Predictions of a model fitted to DFT for possibly hypothetical materials (not calculations):

1. YKS₄ [#14]: ML-r²SCAN+rVV10 longitudinal speed of sound 4.8 km/s
2. FeBeF₄ [#36]: ML-PBEsol+U unsigned hydrostatic piezo coefficient dh 0.8 pC/N